Surrogate-model predictions (not first-principles results):

PbPtBr<sub>6</sub> [C2/c, #15], substitutional Bi impurity at the Pb site (Bi<sub>Pb</sub>); an ML model of the study of a defect (r²SCAN+rVV10, against HSE06's band edges, with one trapped carrier's self-interaction removed) (remark: further charges may be stable); ΔE<sub>f</sub> of the defect at midgap under optimal growth conditions for its formation 0.35 eV
In3AlO6 [R-3], interstitial I; an ML model of the study of a defect (r²SCAN, against HSE06's band edges) (remark: further charges may be stable); ΔE<sub>f</sub> of the defect at midgap under optimal growth conditions for its formation 6.45 eV
Mg<sub>2</sub>CdZnS<sub>4</sub> [I-42m, #121], H interstitial (H<sub>i</sub>), at the allowed chemical potentials that minimize its formation energy; ML-r²SCAN with HSE06 band edges (remark: further charges may be stable); ΔH<sub>f</sub> (E<sub>F</sub> = E<sub>VBM</sub> + E<sub>g</sub>/2) 1.59 eV
MgHg4S5 [I-4m2], interstitial H; an ML model of the study of a defect (r²SCAN+rVV10, against HSE06's band edges) (remark: further charges may be stable); ΔE<sub>f</sub> of the defect at midgap under optimal growth conditions for its formation 0.50 eV
Cs<sub>2</sub>Co<sub>2</sub>CO<sub>6</sub> [Pnma, #62], substitutional B impurity at the O site (B<sub>O</sub>); an ML model of the study of a defect (r²SCAN, against HSE06's band edges, with one trapped carrier's self-interaction removed) (remark: further charges may be stable); ΔE<sub>f</sub> of the defect at midgap under optimal growth conditions for its formation 5.61 eV
BaTaF7 [Pa-3], Ni on F's site, in the growth that favours it most; ML-r²SCAN with HSE06 band edges (remark: further charges may be stable); ΔH<sub>f</sub> (E<sub>F</sub> = E<sub>VBM</sub> + E<sub>g</sub>/2) 1.41 eV
ZnP<sub>4</sub> [P4<sub>1</sub>2<sub>1</sub>2, #92], substitutional S impurity at the P site (S<sub>P</sub>), at the allowed chemical potentials that minimize its formation energy; ML-r²SCAN with HSE06 band edges (remark: further charges may be stable); ΔH<sub>f</sub> (E<sub>F</sub> = E<sub>VBM</sub> + E<sub>g</sub>/2) 1.12 eV
Rb<sub>2</sub>S<sub>2</sub> [P-62m, #189], Be interstitial (Be<sub>i</sub>), at the allowed chemical potentials that minimize its formation energy; ML-r²SCAN+rVV10 with HSE06 band edges (remark: further charges may be stable); ΔH<sub>f</sub> (E<sub>F</sub> = E<sub>VBM</sub> + E<sub>g</sub>/2) 2.20 eV
KAgS [Pnma, #62], substitutional Ba impurity at the K site (Ba<sub>K</sub>), at the allowed chemical potentials that minimize its formation energy; ML-r²SCAN+rVV10 with HSE06 band edges (remark: further charges may be stable); ΔH<sub>f</sub> (E<sub>F</sub> = E<sub>VBM</sub> + E<sub>g</sub>/2) 0.83 eV
MgF<sub>2</sub> [P4<sub>2</sub>/mnm, #136], substitutional Li impurity at the Mg site (Li<sub>Mg</sub>), at the allowed chemical potentials that minimize its formation energy; ML-r²SCAN with HSE06 band edges (remark: further charges may be stable); ΔH<sub>f</sub> (E<sub>F</sub> = E<sub>VBM</sub> + E<sub>g</sub>/2) -1.01 eV
BaSn<sub>3</sub>O<sub>4</sub> [P-62c, #190], Ga interstitial (Ga<sub>i</sub>); an ML model of the study of a defect (r²SCAN, against HSE06's band edges) (remark: further charges may be stable); ΔE<sub>f</sub> of the defect at midgap under optimal growth conditions for its formation 2.92 eV
Cu<sub>2</sub>InAlSeS<sub>3</sub> [P1, #1], substitutional Mg impurity at the In site (Mg<sub>In</sub>); an ML model of the study of a defect (r²SCAN, against HSE06's band edges) (remark: further charges may be stable); ΔE<sub>f</sub> of the defect at midgap under optimal growth conditions for its formation 0.13 eV
ScNiSb [F-43m, #216], F interstitial (F<sub>i</sub>), at the allowed chemical potentials that minimize its formation energy; ML-r²SCAN with HSE06 band edges (remark: further charges may be stable); ΔH<sub>f</sub> (E<sub>F</sub> = E<sub>VBM</sub> + E<sub>g</sub>/2) 2.26 eV
CdS [P3221], interstitial H; an ML model of the study of a defect (r²SCAN+rVV10, against HSE06's band edges) (remark: further charges may be stable); ΔE<sub>f</sub> of the defect at midgap under optimal growth conditions for its formation 0.90 eV
SiSe<sub>2</sub> [P-3m1, #164], Ag interstitial (Ag<sub>i</sub>); an ML model of the study of a defect (r²SCAN+rVV10, against HSE06's band edges) (remark: further charges may be stable); ΔE<sub>f</sub> of the defect at midgap under optimal growth conditions for its formation 0.29 eV
MgMoO<sub>4</sub> [P2/c, #13], substitutional Mn impurity at the Mo site (Mn<sub>Mo</sub>), at the allowed chemical potentials that minimize its formation energy; ML-r²SCAN with HSE06 band edges (remark: further charges may be stable); ΔH<sub>f</sub> (E<sub>F</sub> = E<sub>VBM</sub> + E<sub>g</sub>/2) 2.55 eV
YInTe<sub>3</sub> [Pnma, #62], H interstitial (H<sub>i</sub>); an ML model of the study of a defect (r²SCAN, against HSE06's band edges) (remark: further charges may be stable); ΔE<sub>f</sub> of the defect at midgap under optimal growth conditions for its formation 1.60 eV
Li3VO4 [C2/c], interstitial Li, in the growth that favours it most; ML-r²SCAN with HSE06 band edges (remark: further charges may be stable); ΔH<sub>f</sub> (E<sub>F</sub> = E<sub>VBM</sub> + E<sub>g</sub>/2) -0.43 eV
NaLaSb<sub>2</sub>F<sub>14</sub> [R-3, #148], Sb on the Na site (Sb<sub>Na</sub>), at the allowed chemical potentials that minimize its formation energy; ML-r²SCAN with HSE06 band edges (remark: further charges may be stable); ΔH<sub>f</sub> (E<sub>F</sub> = E<sub>VBM</sub> + E<sub>g</sub>/2) 0.62 eV
Gd<sub>2</sub>Ti<sub>2</sub>O<sub>7</sub> [P2<sub>1</sub>/m, #11], O monovacancy (V<sub>O</sub>), at the allowed chemical potentials that minimize its formation energy; ML-r²SCAN with HSE06 band edges (remark: further charges may be stable); ΔH<sub>f</sub> (E<sub>F</sub> = E<sub>VBM</sub> + E<sub>g</sub>/2) -0.68 eV
Mg<sub>3</sub>Se<sub>2</sub>O [Cc, #9], O on the Se site (O<sub>Se</sub>), at the allowed chemical potentials that minimize its formation energy; ML-r²SCAN+rVV10 with HSE06 band edges (remark: further charges may be stable); ΔH<sub>f</sub> (E<sub>F</sub> = E<sub>VBM</sub> + E<sub>g</sub>/2) 1.05 eV
Bi<sub>6</sub>HfO<sub>8</sub>(PO<sub>4</sub>)<sub>2</sub> [C2, #5], substitutional Al impurity at the Hf site (Al<sub>Hf</sub>), at the allowed chemical potentials that minimize its formation energy; ML-r²SCAN with HSE06 band edges (remark: further charges may be stable); ΔH<sub>f</sub> (E<sub>F</sub> = E<sub>VBM</sub> + E<sub>g</sub>/2) 0.14 eV
Be<sub>4</sub>SnGeO<sub>8</sub> [R-3, #148], H interstitial (H<sub>i</sub>); an ML model of the study of a defect (r²SCAN, against HSE06's band edges) (remark: further charges may be stable); ΔE<sub>f</sub> of the defect at midgap under optimal growth conditions for its formation 0.74 eV
GaIn<sub>2</sub>As<sub>3</sub> [Cc, #9], native In interstitial (In<sub>i</sub>), at the allowed chemical potentials that minimize its formation energy; ML-r²SCAN with HSE06 band edges (remark: further charges may be stable); ΔH<sub>f</sub> (E<sub>F</sub> = E<sub>VBM</sub> + E<sub>g</sub>/2) 2.14 eV